Calculated results with some random noise added

monoclinic HfO2 in P21/c, Nb on Hf's site next to Y on Hf's site by approximate HSE06 hybrid DFT -> transition level ε(0/−) measured down from the CBM 1.1 eV
ordered Hf₀.₅Zr₀.₅O₂ in Pc, titanium replacing hafnium (Ti_Hf), ordered alloy structure by approximate HSE06 hybrid DFT -> transition level ε(0/−) measured down from the CBM 2.05 eV